# Predictions of a model fitted to DFT for real and hypothetical materials (not simulated directly)

We ran ML-r2SCAN on Ca2MgIn2 (space group Fd-3m) and found that its plasma frequency is 3.38 eV. When V3Si on β-Ga2O3(-201) is calculated with ML-r2SCAN, the interface energy is -0.68 J/m². We ran ML-r2SCAN on NiPtO4 (space group C2/c) and found that its shear modulus is 52 GPa. When Ba2Mg5Al5 (space group Amm2) is calculated with ML-r2SCAN, the plasma frequency is 3.12 eV.